Surrogate-model predictions

Task: estimate the surrogate HSE06 result for the V_Hf-Be_i pair in monoclinic HfO2 (P21/c) (remark: shallow levels aren't counted).
Answer: +2/+1 ionization level above the VBM 0.92 eV

Q: What does ML-HSE06 give for the Hf-on-Al substitution and the Li_Al substitutional defect side by side in α-Al2O3 (remark: shallow levels aren't counted)?
A: The thermodynamic 0/-1 level above the valence band is 1.08 eV.

Task: estimate the surrogate HSE06 result for interstitial Cl next to interstitial Na in wurtzite ZnO.
Answer: binding energy of the +2 complex -0.25 eV

Q: What does ML-HSE06 give for the Sc_Si substitutional defect in the first coordination shell of the Mn_Si substitutional defect in 4H-SiC (remark: shallow levels aren't counted)?
A: The thermodynamic -1/-2 level above the valence band is 2.1 eV.

Q: What does ML-estimated r2SCAN give for Al(i)(+1) in In2O3 (bixbyite)?
A: The activation energy for migration is 1.31 eV.

Q: What does ML-estimated HSE06 give for Zn at a site normally held by Si and the Na_Si substitutional defect side by side in α-quartz SiO2?
A: The fixed-charge binding energy for Na_Si(+1) + Zn_Si(0) → Na_Si–Zn_Si(+1) is 3.01 eV.

Q: What does ML-predicted r2SCAN give for Lu on the Ge site paired with a Ge vacancy in the -5 charge state in GeO2 (P42/mnm) (rutile)?
A: The hopping barrier for long-range diffusion is 2.67 eV.

Q: What does estimated HSE06 give for the Fe_Al-Sn_Al pair in wurtzite AlN (remark: shallow levels aren't counted)?
A: The location of ε(+1/0) above the valence band edge is 2.75 eV.

Q: What does ML-HSE06 give for Cd in interstitial configuration carrying total charge +1 in BN (F-43m) (zinc-blende)?
A: The activation energy for migration is 1.4 eV.

Task: estimate the ML-estimated r2SCAN result for W_i in the +3 charge state in TiO2 (I41/amd) (anatase).
Answer: migration barrier 1.78 eV

Task: estimate the surrogate HSE06 result for vanadium in an interstitial position complexed with La replacing Ga in beta-gallia.
Answer: association energy (Fermi level at the host's own trapped hole's level, isolated defects minus complex) -0.2 eV

Q: What does ML-r2SCAN give for Ag on interstitial sites carrying total charge +2 in ZrO2 (P42/nmc) (tetragonal)?
A: The migration barrier is 1.86 eV.

Q: What does ML-estimated HSE06 give for a complex of a carbon atom occupying a nitrogen site and titanium in place of one gallium atom in wurtzite GaN (P63mc) (remark: shallow levels aren't counted)?
A: The ε(+1/0) − E_V is 0.11 eV.

Q: What does estimated HSE06 give for Ag on the Si sublattice immediately neighbouring substitutional N on the Si site in diamond cubic Si (Fd-3m)?
A: The pair binding energy for a Fermi level at mid-gap is 1.88 eV.

Task: estimate the ML-predicted HSE06 result for the first-neighbour pair formed by the Sn_C substitutional defect and a single Te atom replacing C in C (Fd-3m).
Answer: binding energy for Sn_C(0) + Te_C(+1) → Sn_C–Te_C(+1) -1.61 eV

Task: estimate the surrogate HSE06 result for the Sn_Si-Mn_i complex in β-Si3N4 (remark: shallow levels aren't counted).
Answer: transition level above valence band (+3/+2) 0.09 eV

Task: estimate the estimated HSE06 result for Ca on Mg's site next to interstitial H in rock-salt MgO (remark: shallow levels aren't counted).
Answer: +1/-1 level relative to the VBM 4.76 eV